A fitted model's guesses for real and hypothetical materials

a-Si0.54Al0.26Zr0.2O0.935N0.623 by ML-r2SCAN with HSE06's shift (remark: a learned potential made the glass; this method failed a lab check) -> estimated Tauc gap 3.9 eV
a-Nb0.91W0.09O0.783N1.175 by ML-r2SCAN with HSE06's shift (remark: a learned potential made the glass; this method failed a lab check) -> estimated Tauc gap 2.8 eV
amorphous 49SrO·31BaO·20SiO2 by ML-r2SCAN with HSE06's shift (remark: a learned potential made the glass; this method failed a lab check) -> estimated Tauc gap 4.3 eV
amorphous 66.3MgO·26.7HfO2·7Y2O3 by ML-r2SCAN with HSE06's shift (remark: a learned potential made the glass; this method failed a lab check) -> estimated Tauc gap 5.2 eV
amorphous La51Ga49 oxide by ML-r2SCAN with HSE06's shift (remark: a learned potential made the glass; this method failed a lab check) -> estimated Tauc gap 4.7 eV
amorphous Mo42Y37Si21 oxide by ML-r2SCAN with HSE06's shift (remark: a learned potential made the glass; this method failed a lab check) -> estimated Tauc gap 4.2 eV
amorphous Ca51Mg43P6 oxide by ML-r2SCAN with HSE06's shift (remark: a learned potential made the glass; this method failed a lab check) -> estimated Tauc gap 4.5 eV
amorphous Ge12Al4Ga4Te80 by ML-r2SCAN with HSE06's shift (remark: a learned potential made the glass; this method failed a lab check) -> estimated Tauc gap 0.6 eV
amorphous 79.8HfO2·9.3Nb2O5·10.9ZnO by ML-r2SCAN with HSE06's shift (remark: a learned potential made the glass; this method failed a lab check) -> estimated Tauc gap 4.4 eV
amorphous 32.6Bi2O3·45WO3·22.5P2O5 by ML-r2SCAN with HSE06's shift (remark: a learned potential made the glass; this method failed a lab check) -> estimated Tauc gap 4.0 eV
a-Ba0.56Zr0.35Ti0.09O0.797N0.429 by ML-r2SCAN with HSE06's shift (remark: a learned potential made the glass; this method failed a lab check) -> estimated Tauc gap 3.1 eV
amorphous Zn44La36C20 oxide by ML-r2SCAN with HSE06's shift (remark: a learned potential made the glass; this method failed a lab check) -> estimated Tauc gap 4.3 eV
amorphous Se39Sb31As24Te6 by ML-r2SCAN with HSE06's shift (remark: a learned potential made the glass; this method failed a lab check) -> estimated Tauc gap 0.9 eV
amorphous Al48Sr33B19 oxide by ML-r2SCAN with HSE06's shift (remark: a learned potential made the glass; this method failed a lab check) -> estimated Tauc gap 5.5 eV
a-Hf0.82Y0.12Bi0.06O0.764N0.764 by ML-r2SCAN with HSE06's shift (remark: a learned potential made the glass; this method failed a lab check) -> estimated Tauc gap 3.1 eV
a-Si0.9Mg0.06B0.04O0.289N1.087 by ML-r2SCAN with HSE06's shift (remark: a learned potential made the glass; this method failed a lab check) -> estimated Tauc gap 4.7 eV